Q: What does ML-r2SCAN+rVV10 with HSE06 band edges give for a MoO2(100) (P42/mnm)/CdSnP2(101) (I-42d) stack, coincidence cell 3 (remark: this method failed a lab check)?
A: The Schottky barrier to the conduction band is 0.81 eV.

Q: What does ML-r2SCAN+rVV10 with HSE06 band edges give for P-6m2 WC(11-20) on R3m InSe(0001) (remark: this method failed a lab check)?
A: The Schottky barrier to the conduction band is 0.28 eV.

Task: estimate the ML-r2SCAN+rVV10 with HSE06 band edges result for Fm-3m Ni(100) on P63/mmc MoTe2(0001) (remark: this method failed a lab check).
Answer: Schottky barrier to the conduction band 0.47 eV

Q: What does ML-r2SCAN+rVV10 with HSE06 band edges give for a Rh(110) (Fm-3m)/ZnAs(010) (Pbca) stack (remark: this method failed a lab check)?
A: The Schottky barrier to the conduction band is 0.81 eV.

Q: What does ML-r2SCAN+rVV10 with HSE06 band edges give for a NdMg2(110) (Fd-3m)/GaN(110) (F-43m) stack (remark: this method failed a lab check; 4f levels left out)?
A: The Schottky barrier to the conduction band is 0.87 eV.

Q: What does ML-r2SCAN+rVV10 with HSE06 band edges give for a VP(10-10) (P63/mmc)/KF(100) (Fm-3m) stack (remark: this method failed a lab check)?
A: The Schottky barrier to the conduction band is 5.16 eV.

Q: What does ML-r2SCAN+rVV10 with HSE06 band edges give for R-3m As(0001) on P4/nmm LaOBr(001) (remark: this method failed a lab check)?
A: The Schottky barrier to the conduction band is 1.77 eV.

Q: What does ML-r2SCAN+rVV10 with HSE06 band edges give for a LaMg3(111) (Fm-3m)/MgO(100) (Fm-3m) stack (remark: this method failed a lab check)?
A: The Schottky barrier to the conduction band is 1.99 eV.